Estimated by a model fitted to DFT

monoclinic ZrO2, complex of a Ge atom occupying a Zr site and an extra, interstitial K atom
functional: ML-HSE06
remark: shallow levels aren't counted
energy of the +1/-1 transition above the valence band top: 3.55 eV

4H-SiC, Cl_C substitutional defect as a nearest neighbour of an interstitial N atom
functional: ML-HSE06
remark: shallow levels aren't counted
0/-1 ionization level above the VBM: 2.93 eV